Estimated by a model fitted to DFT

4H-SiC (P63mc), complex of substitutional Ga on the C sublattice and a Si_i interstitial | ML-predicted HSE06 | energy gain upon Ga_C(-1) + Si_i(+2) → Ga_C–Si_i(+1): 1.95 eV
monoclinic hafnium(IV) oxide, phosphorus atom occupying a hafnium lattice site neighboring a vanadium interstitial defect | ML-estimated HSE06 hybrid DFT | binding energy for neutral defects (energy cost of separating the pair): 2.27 eV
α-Al2O3, calcium replacing an aluminum atom paired with iron at an aluminum site | ML-predicted HSE06 | binding energy (positive if they attract) (Fermi level at the conduction band's bottom): -0.65 eV
fluorite CaF2, I on F's site next to Sr on Ca's site | estimated HSE06 | binding energy (attraction positive) for I_F(+3) + Sr_Ca(0) → I_F–Sr_Ca(+3): 0.53 eV